For comparison, Zn4CoS5 (P3m1) has an ML-estimated bulk modulus of 72 GPa.
Furthermore, Ge0.03Pb0.9Se0.97S0.1 exhibits an ML-estimated band gap of 0.56 eV.
Tb2Sn2S7 has an ML-estimated bulk modulus K of 82 GPa.
Similarly, the ML-estimated formation enthalpy per atom of Ag₂O₃Zr is -1.9 eV/atom.
ML-estimated bulk modulus K (Ti₄Ir₁.₇Mo₀.₃O): 238 gigapascals
ML-estimated highest phonon frequency of Hg2SiS4 at 300 K: 554 cm-1
FeSYb₂ (ML-estimated lattice part of the thermal conductivity: 4.35 W/(m K))
Exercise 4. Use the fact that the ML-estimated Debye characteristic temperature of HoNiSe₂ is 246 kelvin.